At the ML-r2SCAN level, the (001) surface of CaBe2P2 [I4/mcm] shows a VBM depth below vacuum of 2.36 eV.
At the ML-r2SCAN with HSE06's shift level, amorphous Ge60S21Lu19 (remark: a learned potential made the glass; this method failed a lab check) shows a predicted optical band gap (Tauc) of 1.11 eV.
According to ML-r2SCAN+rVV10, the (130) NbO$_{4}$Rb$_{4}$ surface [I$\bar{4}$] has a work function Φ of 2.01 eV.
According to ML-r2SCAN with HSE06 band edges, Al$_{Zn}$ in O$_{4}$WZn$_{2}$ [C2/c] (optimal growth conditions for forming the defect) (remark: further charges may be stable) has an E$_{form}$ (E$_{F}$ at midgap) of 2.03 eV.
According to ML-HSE06 + spin-orbit coupling, the junction between Al$_{0.4375}$Ga$_{0.5625}$As$_{0.4375}$Sb$_{0.5625}$ and AlP, strained to InP (001) (remark: this method failed a lab check) has a valence band offset (Al$_{0.4375}$Ga$_{0.5625}$As$_{0.4375}$Sb$_{0.5625}$ relative to AlP) of 0.93 eV.
At the ML-r2SCAN level, amorphous cobalt-hafnium-chromium-boron (58 at.% Co, 14 at.% Hf, 5 at.% Cr and 23 at.% B) (remark: a learned potential made the glass; the modulus is about 15% above a fully relaxed glass's) shows a Young's modulus (Y) of 176 GPa.
At the ML-r2SCAN level, BaCu$_{3}$O$_{12}$Ti$_{4}$ [Im$\bar{3}$] (remark: without LO-TO splitting) shows a highest Γ-point phonon frequency of 709 cm^-1.
According to ML-r2SCAN, Li2GaRhHf2O8 [P43212] has a shear modulus of elasticity of 64 GPa.
At the ML-r2SCAN+rVV10 level, F-43m ZnSe(110) on Fm-3m Ag(111) (remark: this method failed a lab check) shows a work of interfacial separation of 0.87 J/m2.
According to ML-r2SCAN, the (001) Ga$_{5}$MnZn$_{4}$ surface [P4/mmm] has a N adsorption energy (r2SCAN) of 0.45 eV.
At the ML-HSE06 level, Te on As's site in Ti2Ni2GaAs [I-42d] (remark: further charges may be stable) shows a transition level ε(+1/0) measured from the VBM of 0.81 eV.
According to ML-r2SCAN, the Cu$_{2}$As/H-terminated diamond(110) contact has a γ$_{int}$ of -0.27 J/m2.